Surrogate-model predictions

1. HfO2 (Pca21), nearest-neighbor pair of interstitial Ni and La on the Hf site: ML-predicted HSE06 binding energy associated with La_Hf(-1) + Ni_i(-1) → La_Hf–Ni_i(-2) 0.26 eV